formula & symmetry & theory & result \\
\hline
La8As2O8Se & Cmc21 & ML-G0W0 with spin-orbit coupling & estimated E_gap 2.23 eV \\
Cs5In3SiSb14(11-1) slab & #5 & ML-r²SCAN & surface energy σ 0.17 J m⁻² \\
Cs7Pd12S16 & #25 & ML-r²SCAN & bulk resistivity at room temperature 133 μΩ·cm \\
YBi2O4Se & P4/mmm & ML-r²SCAN & bulk elastic modulus 81 GPa \\